Estimates for ideal, clean interfaces

According to surrogate r2SCAN+rVV10, a Mo$_2$N (001)/ZrH$_2$ (101) junction has a separation work of 2.91 J/m^2.
At the surrogate r2SCAN+rVV10 level, a SiO$_2$ (101) [I$\bar{4}$2d]/OsP$_2$ (010) junction shows a separation work of 1.88 J/m^2.
According to surrogate r2SCAN+rVV10, C2 Ni5Ge3(110) on P63/mmc Tl(10-11) has a separation work of 1.69 J/m^2.
According to surrogate r2SCAN+rVV10, a Nb$_3$Si$_2$ (100)/HoRh (110) junction has a separation work of 3.3 J/m^2.
According to surrogate r2SCAN+rVV10, a HfB$_{12}$ (111)/BaAgP (0001) junction (remark: this method failed a lab check: work of separation) has a separation work of 1.32 J/m^2.
According to surrogate r2SCAN+rVV10, a Nb$_5$Se$_4$ (100)/RbBr (100) junction (remark: this method failed a lab check: work of separation) has a separation work of 0.12 J/m^2.
According to surrogate r2SCAN+rVV10, a FePd (101)/V$_5$Si$_3$ (110) junction has a separation work of 4.07 J/m^2.
At the surrogate r2SCAN+rVV10 level, an In$_2$Ge$_2$O$_7$ (010)/hexagonal BN (0001) junction shows a separation work of 0.43 J/m^2.